A fitted model's guesses for possibly hypothetical materials (not calculations)

We ran ML-PBEsol+SOC on Zr2RuGa8 (#123) and found that its electron-phonon resistivity at 300 K is 23.6 μΩ-cm.

When Ru2VSi (Fm-3m) is calculated with ML-r2SCAN, the electron-phonon resistivity at 300 K is 59 μΩ-cm.

When InBi2 (P-3m1) is calculated with ML-PBEsol+SOC, the electron-phonon resistivity at 300 K is 26.4 μΩ-cm.

We ran ML-r2SCAN on Tb2Ir2In (C2/c) and found that its electron-phonon resistivity at 300 K is 87 μΩ-cm.

We ran ML-r2SCAN on Si4Ta3O (#65) and found that its electron-phonon resistivity at 300 K is 33.1 μΩ-cm.

When Zr8O5 (R-3m) is calculated with ML-r2SCAN, the electron-phonon resistivity at 300 K is 87 μΩ-cm.

When Sc2Mn6AlB16Mo3 (P-4m2) is calculated with ML-PBEsol, the electron-phonon resistivity at 300 K is 49 μΩ-cm.

We ran ML-PBEsol on Th2Al6GeIr6 (#11) and found that its electron-phonon resistivity at 300 K is 36.5 μΩ-cm.

When Ca3Si4Ni12Ge2 (I4/mcm) is calculated with ML-r2SCAN, the electron-phonon resistivity at 300 K is 36.6 μΩ-cm.

When Ba7Sn3P7Ir9 (#109) is calculated with ML-r2SCAN, the electron-phonon resistivity at 300 K is 99 μΩ-cm.

When Mg7AlZn2Co7Ni7Sn7 (#160) is calculated with ML-r2SCAN, the electron-phonon resistivity at 300 K is 17.8 μΩ-cm.

We ran ML-r2SCAN on ScPdAg2 (#139) and found that its electron-phonon resistivity at 300 K is 9.7 μΩ-cm.

When TbTi2Sn2 (#139) is calculated with ML-r2SCAN, the electron-phonon resistivity at 300 K is 66 μΩ-cm.

We ran ML-PBEsol on CuTe5 (Cmcm) and found that its electron-phonon resistivity at 300 K is 34.9 μΩ-cm.

When K7NaS (#187) is calculated with ML-PBEsol, the electron-phonon resistivity at 300 K is 7.4 μΩ-cm.

We ran ML-PBEsol on GdRu2As2 (#139) and found that its electron-phonon resistivity at 300 K is 34.7 μΩ-cm.

When UNi2Ge2 (#139) is calculated with ML-PBEsol, the electron-phonon resistivity at 300 K is 51 μΩ-cm.

We ran ML-PBEsol+SOC on RuSi3 (#2) and found that its electron-phonon resistivity at 300 K is 57 μΩ-cm.

When PdGe (#62) is calculated with ML-r2SCAN, the electron-phonon resistivity at 300 K is 15.6 μΩ-cm.

We ran ML-r2SCAN on Si3Te3AsSe9 (C2/m) and found that its electron-phonon resistivity at 300 K is 106 μΩ-cm.

We ran ML-PBEsol on ErOs3B2 (#191) and found that its electron-phonon resistivity at 300 K is 44.8 μΩ-cm.

When Y3In2B2 (#146) is calculated with ML-r2SCAN, the electron-phonon resistivity at 300 K is 70 μΩ-cm.

When Sc16Si3C9 (#149) is calculated with ML-r2SCAN, the electron-phonon resistivity at 300 K is 92 μΩ-cm.

When Ag3Bi5P4Pt15Au (#187) is calculated with ML-r2SCAN, the electron-phonon resistivity at 300 K is 49 μΩ-cm.